{"compound": "HfTi2Ni4Sb4", "space_group": "I-42m", "method": "ML-r2SCAN", "largest shear thickness coupling k2 [%]": 0.4}